# ML estimates for possibly hypothetical materials

Crystal  Space group  Case  Theory  Result
orthorhombic Na2LiAgS2  Ibam  -  ML-r²SCAN shifted to the HSE06 gap  birefringence at 589 nm 0.049
Zr6GaBi  Pm-3  -  ML-DFT (r2SCAN)  colour CIELAB (L*) 79.9
tetragonal MoNi2Ag  P4/mmm  -  ML-DFT (r2SCAN)  daylight through a 10 nm film 18.1 %
cubic Yb3Fe3Co6Ir2  Fd-3m  -  ML-DFT (r2SCAN)  largest spin moment within a sphere 2.86 μB
monoclinic Mn3Si3HgBi6Au27  Cm  -  ML-DFT (r2SCAN)  predicted band gap with spin-orbit coupling 0.00 eV
monoclinic Au8GaSi2  C2/m  -  ML-DFT (r2SCAN)  interband ε2 (1.5 eV) 33.9
monoclinic Sr4Cu2Al3  C2/m  -  ML-DFT (r2SCAN)  mean sound speed 2.41 km/s
rhombohedral CoHf3O6  R-3  -  ML-DFT (r2SCAN)  Young's modulus 189 GPa
hexagonal CaBe4SnO7  P6_3mc  neutral O vacancy  ML-r²SCAN+rVV10  change of the net moment by a vacancy 0.001 μB
K8ZrU6O24  C2/m  -  ML-DFT (r2SCAN)  r2SCAN gap without the coupling 2.08 eV
NbRu2Zn  P4/mmm  -  ML-DFT (r2SCAN)  elastic constant (C33) 340 GPa
monoclinic CsAlSi6Sb3S14  Pc  -  ML-r²SCAN with spin–orbit coupling  conduction spin splitting 4.3 meV
Ca6Al2Bi  Immm  -  ML-DFT (r2SCAN)  interband ε2 (1 eV) 23.1
monoclinic Sr3Y3Zn8Pt8  Cm  -  ML-DFT (r2SCAN)  states at Fermi level 0.419 per eV per atom
orthorhombic NdCoCu3O  Cmme  -  ML-DFT (r2SCAN)  states at Fermi level 0.317 per eV per atom
rhombohedral Na5H4F  R-3m  -  ML-r²SCAN shifted to the HSE06 gap  efficiency of an ideal solar cell 0.5 μm thick by direct absorption 0.1 %
orthorhombic AgNi2Cl5  Cmcm  -  ML-DFT (r2SCAN)  transverse sound speed 1.81 km/s
rhombohedral Mn12AlGa3Cu4Ru2  R3m  -  ML-DFT (r2SCAN)  highest plasma frequency 2.03 eV
orthorhombic BaTi4(VO4)6  Immm  -  ML-DFT (r2SCAN)  electronic polarisability 61.9 Å³ per formula unit
orthorhombic K2LiAlP2  Ibam  -  ML-r²SCAN with spin–orbit coupling  conduction spin splitting 0.0 meV
hexagonal Nb4GaSb6S2  P6_3/mmc  -  ML-DFT (r2SCAN)  interband ε2 (0.75 eV) 20.3
tetragonal Mg2BeWN4  I-4  -  ML-DD-r²SCANH with spin-orbit coupling  excess of the least direct gap over the band gap by DD-r2SCANH 0.257 eV
triclinic V8Fe4Cu3S24  P-1  -  ML-hybrid DFT (HSE06)  predicted band gap with spin-orbit coupling 0.30 eV
BaCuAuO4  C2/m  -  ML-DFT (r2SCAN)  cohesive energy 4.16 eV/atom
MgS0.3125Te0.6875/MgSe0.25Te0.75 heterojunction, pseudomorphic on MgS0.3125Te0.6875(110)  -  -  ML-HSE06 with spin–orbit coupling  predicted second layer's gap 2.87 eV
PdCoO2(01-12) [R-3m]/magnesium diboride (0001) [P6/mmm] stack  -  -  ML-r²SCAN+rVV10  contact potential -0.30 eV
hexagonal Cs2SrGeCl6  P-62c  -  ML-r²SCAN+rVV10 shifted to the HSE06 gap  efficiency of an ideal solar cell 0.5 μm thick by direct absorption 0.0 %
orthorhombic BaIr2Zn3  Pmm2  -  ML-DFT (r2SCAN)  interband ε2 (0.5 eV) 47
monoclinic Ca3La3ScAg4Bi9  P2/m  -  ML-r²SCAN+rVV10  lowest plasma frequency 0.95 eV
CaPr2Sc2O7  Cmc21  -  ML-r²SCAN+rVV10  universal anisotropy index 0.155
tetragonal YGe3As  P4mm  -  ML-DFT (r2SCAN)  absorption of a small sphere in water (700 to 1350 nm) 3.66 μm²/μm³
Ti3V3Ge2Si  P-62m  -  ML-DFT (r2SCAN)  transverse sound speed 3.93 km/s